| Crystal | Space group | System | Method | Remark | Result |
|---|---|---|---|---|---|
| SrMg2As2 | P-3m1, trigonal | Mo_As, Δμ at the growth limit of lowest defect ΔHf | ML-r2SCAN+rVV10 with HSE06 band edges | further charges may be stable | midgap formation energy 2.70 eV |
| Ca2TaN3 | C2/c, monoclinic | v_N | ML-r2SCAN with HSE06 band edges | further charges may be stable | (0/-1) level relative to the valence band maximum 2.97 eV |
| Ca3VN3 | Cmcm, orthorhombic | Si_N | ML-hybrid DFT (HSE06) | further charges may be stable | (+1/0) level relative to the valence band maximum 0.30 eV |
| PbSc2Te4(010) surface | Pnma, orthorhombic | - | ML-r2SCAN+rVV10 | - | ionization potential 5.16 eV |
| ZrSc3In5O14 | R3m | - | ML-DFT (r2SCAN) | without LO-TO splitting | ω_max(Γ) 704 cm^-1 |
| La8CoRh2Sc | P2/m, monoclinic | - | ML-DFT (r2SCAN) | - | rigidity modulus 13.8 GPa |
| ZnAlON | Pmc21 | Mg on Al's site | ML-r2SCAN with HSE06 band edges | further charges may be stable | (0/-1) level relative to the valence band maximum 1.05 eV |
| amorphous Zr58Te42 (at.%) | - | - | ML-r2SCAN+rVV10 | a learned potential made the glass | ρ 6.40 g/cm^3 |